Machine-learning estimates, not calculations

Calculations on As(i) diffusion in lanthanum aluminate (LaAlO3) (space group No. 167) (rhombohedral, 1- charge state) with surrogate HSE yield a migration barrier of 1.11 eV. With estimated r²SCAN, we obtain for S(i) diffusion in cadmium telluride (CdTe) (space group No. 216) (zinc-blende, 2- charge state) a migration barrier of 1.03 eV. Calculations on interstitial vanadium diffusion in aluminum arsenide (AlAs) (space group No. 216) (zinc-blende, 1- charge state) with ML-HSE yield a migration barrier of 1.4 eV. With estimated r²SCAN, we obtain for W(i) diffusion in silicon carbide (SiC) (space group No. 216) (3C, neutral charge state) a migration barrier of 2.07 eV. Calculations on Te(i) diffusion in yttrium oxide (Y2O3) (space group No. 206) (bixbyite, neutral charge state) with ML-estimated r²SCAN yield a migration barrier of 1.12 eV. Calculations on Pd(i) diffusion in titanium dioxide (TiO2) (space group No. 141) (anatase, 4+ charge state) with ML-estimated HSE yield a migration barrier of 1.67 eV. Calculations on Mn(i) diffusion in germanium dioxide (GeO2) (space group No. 136) (rutile, 1+ charge state) with estimated r²SCAN yield a migration barrier of 0.65 eV. With ML-r²SCAN, we obtain for Ti(i) diffusion in zinc selenide (ZnSe) (space group No. 216) (zinc-blende, 4+ charge state) a migration barrier of 1.72 eV. Calculations on diffusion of the Hf(Ti)-V(Ti) complex in titanium nitride (TiN) (space group No. 225) (rock-salt) with surrogate r²SCAN yield a migration barrier of 4.57 eV. Calculations on Sr migration by the interstitial mechanism in SiO2 (space group P3221) (α-quartz, charge +2) with ML-estimated r²SCAN yield a migration barrier of 0.4 eV. With ML-predicted HSE, we obtain for Pd(i) diffusion in zinc telluride (ZnTe) (space group No. 216) (zinc-blende, neutral charge state) a migration barrier of 0.33 eV. Calculations on diffusion of the C(N)-V(N) complex in disilicon dinitride oxide (Si2N2O) (space group No. 36) (orthorhombic, neutral charge state) with ML-estimated HSE yield a migration barrier of 4.73 eV. Calculations on Si(i) diffusion in indium gallium arsenide (InGaAs2) (space group No. 115) (ordered zinc-blende, neutral charge state) with estimated r²SCAN yield a migration barrier of 0.57 eV. Calculations on diffusion of the Hf(Zr)-V(Zr) complex in zirconia (ZrO2) (space group No. 137) (tetragonal, 4- charge state) with ML-estimated r²SCAN yield a migration barrier of 3.25 eV. With estimated HSE, we obtain for Y(i) diffusion in tin dioxide (SnO2) (space group No. 136) (rutile, 3+ charge state) a migration barrier of 0.9 eV. Calculations on Sb migration by the vacancy mechanism in YOF (space group R-3m) (rhombohedral, on Y's site, paired with a vacancy of Y, charge -1) with ML-predicted r²SCAN yield a migration barrier of 3.34 eV. With ML-estimated HSE, we obtain for Cr(i) diffusion in HZO (HfZrO4) (space group No. 7) (ordered ferroelectric, 3+ charge state) a migration barrier of 2.79 eV. Calculations on He(i) diffusion in gallium oxide (Ga2O3) (space group No. 12) (β-phase, neutral charge state) with ML-estimated r²SCAN yield a migration barrier of 0.54 eV. With estimated r²SCAN, we obtain for W(i) diffusion in YAG (Y3Al5O12) (space group No. 230) (garnet, 3+ charge state) a migration barrier of 1.46 eV. Calculations on Sn(i) diffusion in indium oxide (In2O3) (space group No. 206) (bixbyite, neutral charge state) with surrogate r²SCAN yield a migration barrier of 1.26 eV. Calculations on Cd migration by the vacancy mechanism in Si (space group Fd-3m) (diamond-cubic, on Si's site, paired with a vacancy of Si, charge +1) with ML-estimated r²SCAN yield a migration barrier of 1.6 eV. Calculations on Sr migration by the vacancy mechanism in ZrN (space group Fm-3m) (rock-salt, on N's site, paired with a vacancy of N) with estimated r²SCAN yield a migration barrier of 3.52 eV. With surrogate r²SCAN, we obtain for Ge(i) diffusion in alumina (Al2O3) (space group No. 12) (θ-phase, 2- charge state) a migration barrier of 0.7 eV. With ML-estimated HSE, we obtain for diffusion of the Se(O)-V(O) complex in hafnium oxide (HfO2) (space group No. 29) (polar orthorhombic, 2+ charge state) a migration barrier of 2.03 eV.